Output of a DFT surrogate for possibly hypothetical materials (not calculations):

- GeS (001) [Pnma]/CsICl2 (12-32) [R-3m] heterojunction: ML-r2SCAN+rVV10 with HSE06 band edges barrier height for holes going from the film to the substrate 1.59 eV
- K2SO4 (001) [Pnma]/SrP (10-10) [P-62m] heterojunction: ML-r2SCAN+rVV10 with HSE06 band edges barrier height for holes going from the film to the substrate -5.21 eV
- CaO (100) [Fm-3m]/LaCuO2 (01-12) [R-3m] heterojunction: ML-r2SCAN+rVV10 with HSE06 band edges barrier height for holes going from the film to the substrate -0.55 eV
- La2SiO5 (100) [P21/c]/CsPbBr3 (010) [Pnma] heterojunction: ML-r2SCAN+rVV10 with HSE06 band edges barrier height for holes going from the film to the substrate -2.10 eV
- ScVO4 (101) [I41/amd]/Zn3Mo2O9 (001) [P21/m] heterojunction: ML-r2SCAN+rVV10 with HSE06 band edges barrier height for holes going from the film to the substrate -0.44 eV
- InGaSb2 (100) [P-4m2] [zincblende (110)]/Cu3NbSe4 (110) [P-43m] heterojunction: ML-r2SCAN+rVV10 with HSE06 band edges barrier height for holes going from the film to the substrate 1.00 eV
- I41/amd TiO2(112) on Pnma Ca2Si(100): ML-r2SCAN+rVV10 with HSE06 band edges barrier height for holes going from the film to the substrate -3.45 eV
- CdSe (110) [F-43m]/MoS2 (0001) [R3m] heterojunction: ML-r2SCAN+rVV10 with HSE06 band edges barrier height for holes going from the film to the substrate -0.40 eV